# Learned estimates of DFT results for real and hypothetical materials (not simulated directly)

Within ML-r²SCAN+rVV10, trigonal Ta7Se4S6O3 (#156) is found to have a mass per unit volume of 8.1 g cm⁻³.
Within ML-r²SCAN+rVV10 shifted to the HSE06 gap, trigonal K2CdTeS (#156) is found to have an index of refraction at 589 nm of 2.4.
Within ML-r²SCAN, orthorhombic CsBa2F5 (#74) (300 K) is found to have a percentage share of four-phonon interactions in the scattering of heat-conducting phonons of 12.
triclinic SnReF6 (#2) was studied in ML-r²SCAN+U, where its separation between the lowest conduction band and the next one of the same spin equals 0.2 eV.